At the ML-G0W0 with spin-orbit coupling level, Ge₄Te₃O in P2/c shows an estimated electronic band gap of 0.53 eV.

At the ML-GW (G₀W₀@r²SCAN) level, Fe₂O₄ in C2/m shows an estimated electronic band gap of 1.39 eV.

At the ML-DFT (r2SCAN) level, WNb₇Li₇O₂₄ in Pbcm shows an ε(0) of 49.6.

At the ML-DFT (r2SCAN) level, Sr₃Ba₂Si₇ in P-62m (remark: without LO-TO splitting) shows a highest Γ-point phonon frequency of 445 cm-1.

At the ML-r²SCAN+rVV10 level, Ba3SrCa4Mn2Te10 in Ibca shows an average electron effective mass of 0.54 mₑ.

At the ML-DFT (r2SCAN) level, amorphous HfPTaYOxNy (Hf:P:Ta:Y = 34:32:21:13, O:N = 9:91) (remark: a learned potential made the glass) shows a static k value of 20.2.

According to ML-r²SCAN+rVV10 with HSE06 band edges, Fm-3m BaF2(111) on P-4m2 Ga2AsP(100) [zincblende (110)] has a valence band offset ΔE_v (positive if lower in the substrate) of -5.58 eV.

According to ML-r²SCAN+U on a learned potential's paths, O vacancy migration in mercury titanate (HgTiO₃) in R-3 (ion charge: -2, path: the easiest) has a migration barrier of 0.64 eV.

At the ML-DFT (r2SCAN) level, amorphous SiO₂/HfO₂ with a mixed-oxide dipole layer (75% Ho, 25% Ca) (remark: a learned potential made the glass; this method failed a lab check; the HfO2 is largely crystalline) shows a ΔVt of -0.503 V.

According to ML-DFT (r2SCAN), the NbScBa₂O₆ (110) surface in Fm-3m (from the bulk band edges) has an E_vac − E_VBM of 6.29 eV.

According to ML-r²SCAN+rVV10, monolayer WSi₂N₄ on a Pt (111) electrode has a work per unit area to rigidly separate the interface of 0.56 J/m^2.

At the ML-r²SCAN+rVV10 with HSE06 band edges level, cubic SiGe (110) on tetragonal ZnSnAs₂ (100) shows a valence band offset ΔE_v (positive if lower in the substrate) of 0.14 eV.

According to ML-HSE06 + spin-orbit coupling, the In₀.₈₁₂₅Ga₀.₁₈₇₅As₀.₆₈₇₅P₀.₃₁₂₅/AlAs heterojunction, (001) orientation, at the in-plane lattice constant of InP (remark: this method failed a lab check) has a conduction band offset ΔE_c (positive if lower in the first layer) of 0.61 eV.

At the ML-hybrid DFT (HSE06) level, TaH2CN4O in P-1 shows an estimated electronic band gap of 2.90 eV.

According to ML-DFT (r2SCAN), W3Zr on amorphous HfO2 with 4.5 O/nm² between them (remark: a learned potential made the glass) has an unrelaxed W_ad of 3.56 J/m^2.

According to ML-DFT (r2SCAN), the Cd_Na–Na_Cd double antisite in CdNa₂ in P6₃/mmc (charge: 0) has a ΔE for site exchange of a nearby atom pair of 0.40 eV.

At the ML-r²SCAN+rVV10 level, the (100) surface of MgSe in P42/mmc shows an E_vac − E_VBM of 6.16 eV.

At the ML-hybrid DFT (HSE06) level, substitutional I on the S site in La₂SeS₂ in Pmmm (remark: further charges may be stable) shows a (+/0) charge transition level above the VBM of 1.80 eV.

At the ML-DFT (r2SCAN) level, Ni3Pd2Mg5 in P21/c shows a bulk elastic modulus of 100 GPa.

According to ML-r²SCAN+rVV10, the Bi₃Ag₅Sr₂ (112) surface in P4mm has a surface energy γ of 0.68 J/m^2.

At the ML-DFT (r2SCAN) level, the SnGe₂Si (110) surface in I-42d (from the bulk band edges) shows an E_vac − E_VBM of 4.76 eV.

According to ML-DFT (r2SCAN), Cu₃HfTe₂PSe₄ in P4₂/m (temperature: 300 K) has an isotopically pure lattice thermal conductivity of 0.95 W/m·K.

At the ML-r²SCAN+rVV10 level, bilayer WSe2 (remark: this method failed a lab check) shows a work of adhesion of 0.350 J/m^2.

At the ML-r²SCAN with hybrid band edges level, the Zr₀.₇Sr₀.₃O₁.₂₄N₀.₃₁/monolayer MoS₂ interface (remark: a learned potential made the glass; this method failed a lab check) shows a conduction-band offset ΔE_c (insulator minus the semiconductor) of 2.73 eV.

At the ML-r²SCAN+U level, FeZn₂CaF₈ in I-4 shows a hole effective mass m_h* of 40 mₑ.

According to an ML model of a dielectric-dependent hybrid + spin-orbit coupling, PbHfO3/Ba0.5Pb0.5TiO3 on La0.5Y0.5Al0.5Sc0.5O3(001) (remark: this method failed a lab check) has a conduction band offset ΔE_c (positive if lower in the first layer) of -0.53 eV.

At the ML-hybrid DFT (HSE06) level, In₂SiHg₃S₉ in P31c shows an estimated electronic band gap of 1.85 eV.

At the ML-r²SCAN with HSE06 band edges level, N on O's site in Ca2SiO4 in P21/c (in the growth that favours it most) (remark: further charges may be stable) shows a formation energy ΔE_f with the Fermi level at the center of the bandgap of 1.37 eV.

At the ML-r²SCAN+U and HSE06 level, alpha-manganese tetrafluoride shows an ε(0) of 5.43.

According to ML-r²SCAN+rVV10 with HSE06 band edges, monolayer Bi₂Se₃ on a TiSe₂ electrode (remark: this method failed a lab check) has a barrier height Φ_Bn of 0.00 eV.

According to ML-DFT-PBEsol, the Nb₃C (0001) surface in P-3m1 has a workfunction of 4.69 eV.

According to ML-HSE06 + spin-orbit coupling, the ZnS₀.₆₂₅Se₀.₁₂₅Te₀.₂₅/GaAs₀.₈₁₂₅P₀.₁₈₇₅ heterojunction, (001) orientation, at the in-plane lattice constant of GaAs (remark: this method failed a lab check) has a valence band offset ΔE_v (positive if lower in the second layer) of -0.60 eV.